Formula, Space group, Case, Method, Remark, Result
Cs3RbHg4Sb4, Cm, "(22-1) surface, from the bulk band edges", ML-r²SCAN+rVV10, -, E_vac − E_VBM 3.33 eV
Li2MgSiO4, Pmn21, -, ML-r²SCAN+U, without LO-TO splitting, highest Γ-point phonon frequency 939 cm⁻¹
amorphous As0.53Te0.3Sb0.1Ga0.07, -, -, ML-r²SCAN with HSE06's shift, a learned potential made the glass; this method failed a lab check, estimated E_Tauc 0.62 eV
ScInMoO6, Pbcn, -, ML-r²SCAN, -, G 72 GPa